K6OCl3 (R-3c) was studied in ML-r²SCAN+rVV10, where its ω_p equals 0.67 eV.
Within ML-r2SCAN, AlIrV6 (Pm-3) is found to have an ω_p of 3.03 eV.
Cu13Si2 (P-1) was studied in ML-r2SCAN, where its ω_p equals 6.02 eV.
Within ML-r2SCAN, Rh7SnHf16 (I4/m) is found to have an ω_p of 2.22 eV.
Within ML-r²SCAN+rVV10, Cu2PTe2 (P6_3/mmc) is found to have an ω_p of 4.75 eV.
Within ML-r2SCAN, MoBi10Ti6Hf6Ca2 (C2/m) is found to have an ω_p of 1.92 eV.
Within ML-r2SCAN, Rh2Ti3 (I4/mmm) is found to have an ω_p of 3.84 eV.
Within ML-r2SCAN, Rh3PtNi2Cu18Fe15 (P-1) is found to have an ω_p of 4.38 eV.